Surrogate-model predictions

HfZrO4 in Pc, Lu_Hf substitutional defect and an interstitial Li atom side by side, an ordered alloy | ML-estimated HSE06 (remark: shallow levels aren't counted) | location of ε(+1/0) above the valence band edge: 0.46 eV
wurtzite ZnO in P63mc, first-neighbour pair formed by the Si-on-Zn substitution and substitutional Br on the O site | ML-HSE06 | fixed-charge binding energy for Br_O(+1) + Si_Zn(+2) → Br_O–Si_Zn(+3): -1.57 eV